We used a machine-learned model to estimate what the named method would give for every value below; these are not calculations or measurements. Some random noise has been added.

Result for α-germanium containing a single S interstitial attached to a vacancy with four Si on neighbouring lattice sites, ML-estimated DFT-HSE06 level, neutral-interstitial binding energy: 3.7 eV.
For one Au atom in an interstitial position added to a vacant site bordered by one S in substitutional positions in diamond-cubic Ge (remark: all defects neutral), the stepwise interstitial binding energy expected from ML-estimated DFT-HSE06 is about 4.3 eV.
The predicted E_bind (neutral pair from neutral constituents, positive if bound) for Al at a substitutional site neighboring the Mo interstitial in Si-I, using ML-estimated DFT-HSE06, is 1.60 eV.
Evaluating the binding energy (positive if they attract) (between neutral defects) for the Au-Re pair (Au$_\text{Ge}$–Re$_\text{Ge}$) in germanium with ML-estimated DFT-HSE06 gives about -0.2 eV.
The binding energy Eb for neutral defects (positive = bound) obtained with ML-estimated DFT-HSE06 for Be on Ge's site next to Zn on Ge's site in zinc-blende SiGe (F-43m, an ordered alloy) is about 0.5 eV.
Turning to a vacant site bordered by two Al and two B in substitutional positions in diamond-cubic Ge (Fd-3m), the ML-estimated DFT-HSE06 total association energy (energy released when the vacancy and all dopants come together, all species neutral) amounts to about 0.87 eV.
The ML-estimated DFT-HSE06 result for the interstitial binding energy (relative to the existing neutral cluster and a distant neutral interstitial, positive if bound) of the complex formed when the Pt_i defect joins the dopant-decorated vacancy GaV in diamond cubic silicon is 4.87 eV.
Turning to the Zr–Sn complex (Zrᵢ–Sn(Si)) in zinc-blende SiGe (an ordered alloy), the ML-estimated DFT-HSE06 binding energy (isolated defects minus complex) for neutral pair from neutral constituents amounts to about 0.4 eV.
Going by ML-estimated DFT-HSE06, the attachment energy (one extra neutral interstitial joining a neutral cluster, positive if bound) for an interstitial Ti atom added to a complex of one vacancy and four Bi on adjoining lattice sites in diamond cubic Si (Fd-3m) should be 0.6 eV.
Density functional theory with ML-estimated DFT-HSE06 puts the pairing energy for neutral defects (positive means attraction) for interstitial Ni next to interstitial Zn in diamond-cubic Ge (Fd-3m) at about 0.8 eV.
Density functional theory with ML-estimated DFT-HSE06 puts the binding energy for neutral pair from neutral constituents (isolated defects minus complex) for gold incorporated on the germanium sublattice paired with strontium incorporated on the silicon sublattice in zinc-blende SiGe (an ordered alloy) at 1.8 eV.
The ML-estimated DFT-HSE06 functional places the trapping energy (energy released when the neutral cluster binds one more neutral interstitial) for the dopant-decorated vacancy Sb2V in diamond-cubic Ge (Fd-3m) with the H interstitial attached at 1.65 eV.
Based on ML-estimated DFT-HSE06, the pair binding energy (positive means attraction) for neutral defects for the complex formed by substitutional silver and substitutional nitrogen in diamond cubic elemental silicon is estimated at 2.2 eV.
In this work, the sequential binding energy (energy with which the preformed neutral cluster holds one further neutral interstitial) for the Mo_i defect bound to the Be3V cluster in diamond cubic Si at the ML-estimated DFT-HSE06 level is 2.5 eV.
For a sulfur–hafnium defect pair (S_Ge–Hfᵢ) in diamond-cubic germanium (Fd3̄m, no. 227), we find the ML-estimated DFT-HSE06 E_bind (energy cost of separating the pair) for neutral defects to be 2.2 eV.
Applied to the complex formed when a single Sc interstitial joins the Se3V cluster in diamond cubic silicon (Fd-3m), ML-estimated DFT-HSE06 gives the interstitial detachment energy (cost of moving the added interstitial far from the cluster, all species neutral) as 2.01 eV.
ML-estimated DFT-HSE06 predicts the interstitial-to-cluster binding energy for the defect in diamond-cubic germanium (Fd-3m, No. 227) made by adding the Ag interstitial to the vacancy-centred S3V cluster (remark: all defects neutral) to be 2.45 eV.
